Within ML-r2SCAN+U, Zn2V3O8 (C2/m) is found to have a hole effective mass along c of 3.7 m_e.
Within ML-HSE06, orthorhombic BaZnOSe (Pmmn) is found to have an estimated smallest valence-to-conduction band separation at the same k-point of 3.05 eV.
Within ML-r2SCAN, rhombohedral ordered Hf0.75Ti0.25C (R-3m) is found to have a σ_abs/V for a small spherical nanoparticle in water at λ = 400–700 nm of 14.9 μm²/μm³.
rhombohedral TlDySe2 (thallium dysprosium selenide) (R-3m) was studied in ML-r2SCAN+rVV10, where its first-moment Debye temperature equals 195 K.
cubic Ho-Y compound Ho5Y24 (I-43m) was studied in ML-r2SCAN, where its lowest plasmon energy ħω_pl equals 11.2 eV.
tetragonal MnFe2S4 (manganese iron sulfide) (I-4) was studied in ML-r2SCAN, where its κ_min equals 0.641 W/(m K).
Within ML-r2SCAN, trigonal CuNb2Se4 (copper niobium selenide) (P3m1) is found to have an atomic volume of 20.7 A^3/atom.
Within ML-r2SCAN+U, trigonal Sr3Fe2HfO9 (strontium iron hafnium oxide) (P-3m1) is found to have a B/G of 1.69.
triclinic SrCr5InRh3O13 (P1) was studied in ML-r2SCAN+U shifted to the HSE06 gap, where its estimated energy difference ΔE (absorption onset minus band gap) equals 0.107 eV.
MnHfSe3 (R3c) was studied in ML-r2SCAN+rVV10, where its energy of cohesion equals 4.94 eV/atom.
Within ML-r2SCAN+SOC, triclinic Sr2CrInSnS7 (P-1) is found to have a spin-splitting strength α in the conduction band of 0.0000 eV Å.
Within ML-r2SCAN, monoclinic Ca2RhTaO6 (calcium rhodium tantalum oxide) (P2_1/c) is found to have a pressure derivative of the band gap of 13 meV/GPa.